P-3m1 SrZn2As2(0001) on R-3m RbLuO2(0001)
functional: ML-r2SCAN+rVV10 with HSE06 band edges
barrier height for electrons going from RbLuO<sub>2</sub> to SrZn<sub>2</sub>As<sub>2</sub>: -4.3 eV